Machine-learning estimates, not calculations

According to ML-r2SCAN+rVV10, the Mg(0001) (P6₃/mmc)/GaS(0001) (P6₃/mmc) interface (remark: this method failed a lab check: work of separation) has a separation work of 0.27 J/m^2.
According to ML-r2SCAN+rVV10, the PtSi(100) (Pnma)/Nb(110) (Im3̄m) interface has a separation work of 4.05 J/m^2.